Estimates from a network trained on simulations for real and hypothetical materials (not first-principles results):

We ran ML-r2SCAN on Au2SrSb (P63/mmc) and found that its interband contribution to ε2 at 0.5 eV is 31.2.
When Ag_Hg in HgHoCsTe3 (Cmcm) is calculated with ML-r²SCAN+rVV10 with HSE06 band edges (remark: further charges may be stable; 4f levels left out), the transition level ε(−1/0) measured down from the CBM is 1.61 eV.
When Nb(110)/Sb(0001) is calculated with ML-r²SCAN+rVV10, the minimum interfacial distance is 2.74 Å.
When InTi3P (Pm-3m) is calculated with ML-r2SCAN, the CIELAB lightness is 78.1.
We ran ML-r2SCAN on MgSnS3 (Cmcm) (at 300 K) and found that its upper cut-off frequency enclosing 90% of the integrated spectral thermal conductivity κ(ω) is 183 cm⁻¹.
When In on Cr's site in CdInCrS4 (Imma) (in the growth that favours it most) is calculated with ML-r²SCAN+rVV10 with HSE06 band edges (remark: further charges may be stable), the ΔEf(q = 0) with the Fermi energy at the VBM is 0.25 eV.
We ran ML-r2SCAN on Nb9Mg7O24 (P1) and found that its elastic modulus (E) is 191 GPa.
When GaZnCo2Sc4 (R-3m) is calculated with ML-r2SCAN, the CIELAB lightness is 73.1.
We ran ML-r²SCAN+rVV10 on RbNa3Zn4Cl12 (R32) and found that its me* in the ab plane is 0.48 m_0.
We ran ML-r2SCAN on In6TiIr5 (Immm) and found that its elastic stiffness C66 is 81.5 GPa.
When Ba2PoO (P4/nmm) is calculated with ML-r²SCAN + spin-orbit coupling, the spin-orbit-induced spin splitting in the conduction band is 0.0 meV.
When CrScF5 (P4/nmm) is calculated with ML-r²SCAN+U, the energy separation to the next valence band of the same spin is 0.052 eV.